Calculated results with some random noise added

approximate DFT-HSE06 gives Zn(In)–H(i) in zincblende InP a pairing energy (> 0 is attractive) for neutral defects of 2.42 eV.

approximate DFT-HSE06 predicts that B(Al)–N(i) in wurtzite AlN has a pairing energy (> 0 is attractive) for B(Al) (q = 0) + N(i) (q = 0) → (B(Al)-N(i)) (q = 0) of 1.72 eV.

approximate DFT-HSE06 gives N(O)–S(O) in β-Ga2O3 (remark: N_O–S_O(+5) may not be converged; the host may rearrange around N_O–S_O(+5); S_O(+4) may not be converged; the host may rearrange around S_O(+4)) a pairing energy (> 0 is attractive) for N(O) (q = +1) + S(O) (q = +4) → (N(O)-S(O)) (q = +5) of 0.51 eV.

approximate DFT-HSE06 gives Si(Hf)–F(i) in monoclinic HfO2 (remark: Si_Hf–F_i can rearrange into a lower defect; F_i can rearrange into a lower defect) a pairing energy (> 0 is attractive) for Si(Hf) (q = 0) + F(i) (q = -1) → (Si(Hf)-F(i)) (q = -1) of 0.49 eV.

approximate DFT-HSE06 predicts that Cd(Ga)–Si(Ga) in wurtzite GaN (P6_3mc, hexagonal) has a pairing energy (> 0 is attractive) for Cd(Ga) (q = -1) + Si(Ga) (q = +1) → (Cd(Ga)-Si(Ga)) (q = 0) of 0.75 eV.

approximate DFT-HSE06 gives Cl(C)–Ti(Si) in 4H-SiC a pairing energy (> 0 is attractive) for n-type limit, EF = Ec of 0.8 eV.

approximate DFT-HSE06 gives Al(Si)–Al(Si) in zircon-type HfSiO4 (remark: the host may rearrange around Al_Si–Al_Si(+1)) a pairing energy (> 0 is attractive) for Al(Si) (q = 0) + Al(Si) (q = +1) → (Al(Si)-Al(Si)) (q = +1) of 0.91 eV.

approximate DFT-HSE06 predicts that Mg(Hf)–Mg(Hf) in ordered Hf0.5Zr0.5O2 (Pc, monoclinic) (an ordered alloy) (remark: the host may rearrange around Mg_Hf–Mg_Hf(0); the host may rearrange around Mg_Hf(0)) has a pairing energy (> 0 is attractive) for Mg(Hf) (q = 0) + Mg(Hf) (q = 0) → (Mg(Hf)-Mg(Hf)) (q = 0) of 2.04 eV.

approximate DFT-HSE06 predicts that N(O)–V(La) in hexagonal La2O3 (P-3m1, trigonal) (remark: the host may rearrange around N_O–v_La(0); the host may rearrange around v_La(0)) has a pairing energy (> 0 is attractive) for neutral defects of 3.67 eV.

approximate DFT-HSE06 predicts that C on Si's site next to S on O's site in alpha-quartz SiO2 (P3221) (remark: C_Si–S_O can rearrange into a lower defect) has a pairing energy (> 0 is attractive) for neutral defects of 1.03 eV.

approximate DFT-HSE06 gives V(O)–V(O) in rhombohedral perovskite LaAlO3 a pairing energy (> 0 is attractive) for V(O) (q = 0) + V(O) (q = 0) → (V(O)-V(O)) (q = 0) of 0.3 eV.

approximate DFT-HSE06 predicts that Ga on Zr's site next to a vacancy of O in monoclinic ZrO2 (P21/c) has a pairing energy (> 0 is attractive) for Ga(Zr) (q = 0) + V(O) (q = +2) → (Ga(Zr)-V(O)) (q = +2) of 0.94 eV.